# Surrogate-model predictions for materials that may not exist

Ca2SiN2 (Cmce), (130) surface
functional: ML-r2SCAN+rVV10
work function: 2.64 eV

(101) Zr5SiRh2 surface (#140)
functional: ML-DFT-r2SCAN
work function: 3.59 eV